| formula | space group | case | theory | result |
|---|---|---|---|---|
| MnY2S4 | Fd-3m | - | ML-r2SCAN meta-GGA | 11 component of the elastic stiffness tensor in Voigt notation 96 GPa |
| CuCsTe | Cmcm | - | ML-r2SCAN meta-GGA | sub-bandgap reflectance 0.137 |
| Sn4Pd4Ca3 | Immm | - | ML-r2SCAN meta-GGA | lightness (L*) 77.9 |
| Pt2Cu6Ge | C2/m | - | ML-r2SCAN meta-GGA | resistivity–mean free path product (ρλ) 11.2 ×10⁻¹⁶ Ω m² |
| Ti (0001)/CdF2 (111) interface | - | - | ML-r2SCAN+rVV10 | interfacial spacing d 1.16 Å |
| Ba6Sr9Ca19La2 | Pmmm | - | ML-r2SCAN meta-GGA | reflectance dip wavelength 473 nm |
| Th4CuGe3Pd4 | Immm | - | ML-r2SCAN meta-GGA | energy of the lowest non-ferromagnetic order relative to the ferromagnetic state 1 meV per magnetic atom |
| C18H24Br4I2Se8 | C2/m | - | ML-r2SCAN+rVV10 | predicted E_g^SOC 0.58 eV |
| Co5Zn12AlNb | P3 | - | ML-r2SCAN meta-GGA | interband ε_2 at 1 eV 40.6 |
| PtRuYSi2 | I-4m2 | - | ML-r2SCAN meta-GGA | 33 component of the elastic stiffness tensor in Voigt notation 284 GPa |
| GaP0.125As0.875/ZnSe heterostructure (substrate: GaAs(001)) | - | - | ML-HSE06 with spin–orbit coupling | predicted band gap E_g of ZnSe 2.32 eV |
| orthorhombic BaB2Se6 (001)/trigonal Hf2N2S (0001) | - | - | ML-r2SCAN+rVV10 | smallest cross-interface atomic separation 2.83 Å |
| La2Mn2V3Ga3F28 | R-3 | - | ML-r2SCAN+U | phonon free energy F_ph(298 K) 17 meV/atom |
| Sr3CaTiMn3N4 | Cm | - | ML-r2SCAN meta-GGA | 44 component of the elastic stiffness tensor in Voigt notation 31.9 GPa |
| CoY6Si2N | P4/mmm | - | ML-r2SCAN meta-GGA | crystallographic density D_x 4.91 g/cm^3 |
| MoOF3 | P2_1/c | temperature: 300 K | ML-r2SCAN meta-GGA | thermal diffusivity of the lattice 0.80 mm²/s |